Estimates, from a fitted model

For each compound: ML-estimated E_g [eV]; ML-estimated heat of formation [eV atom⁻¹]; ML-estimated Debye θ [kelvin]; ML-estimated melting temperature [K]
Ga0.878In0.122As0.44Sb0.56 (F-43m), 0.63 -0.27 280 1026
K2VAg0.9Cu0.1S4, 1.8 -1.00 202 961
K5La(MoO4)4, 3.9 -2.37 277 1161
AgHo0.9In0.1Se2, 1.7 -1.26 203 1397
ScAgSe2, 1.3 -1.24 216 1408
tetragonal Na2MnGe2Se1.8S4.2 (I4/mcm, No. 140), 2.3 -0.82 223 906
CsEuMg0.7Ni0.3S3, 1.6 -1.73 211 1388
Cr1.99S0.01O3, 3.3 -2.35 719 2454
Yb2ZnS3.76Se0.24, 2.5 -1.83 260 1733
cubic Mg1.92Cd0.08Pb (Fm-3m, No. 225), 0.13 -0.15 240 793
EuPdSO, 1.0 -1.85 250 1601
Nd3WBr3O6, 3.3 -2.96 291 1675
Eu2NiGe2S6O (P-421m), 1.9 -1.37 263 1293
Rb3Er3P4O16, 6.7 -3.13 368 1620
Ru8I2O11, 0.63 -0.95 370 1521
Sc1.98Al0.02GeO5, 5.8 -3.23 579 2110
SnZr0.6Ti0.4Se3, 0.79 -1.00 196 1170
LaN5C3, 4.4 -0.43 377 1145
NaCrIn2Cl6, 2.1 -1.39 169 618
KRb2InCl6, 4.5 -1.96 175 944
AgIn0.92Al0.08S2, 2.0 -0.56 211 1233
Cu0.55Ba0.55Pt0.83Pd0.14F0.97S2.96, 1.2 -1.08 235 1078
LaGdGe3N6, 3.2 -0.84 448 1817
Cs3Bi0.4Sb1.6Cl9, 2.8 -1.59 150 889
InP0.7Sb0.3, 0.8 -0.27 261 1065
LaAs0.04CdP0.96O, 1.9 -1.99 318 1767
Sn2As2S5, 1.7 -0.35 219 796
V0.99As0.01Mo2S4, 0.33 -0.94 402 1590
SnH3CI3 (Pnma), 2.2 -0.15 131 451
TlAlCl4 (thallium tetrachloroaluminate), 5.4 -1.64 138 495
Cs3Ti9Se4O32, 3.2 -2.40 404 1288
Cu2ZnGeO4, 1.8 -1.33 333 1254